Approximate values from a learned model for real and hypothetical materials (not simulated directly)

ML-PBE0 run on RaSr3O4 [Pnc2, orthorhombic] finished: total (electronic + ionic) dielectric constant = 18
ML-r²SCAN run on RbNaO [I4/mmm] finished: total (electronic + ionic) dielectric constant = 9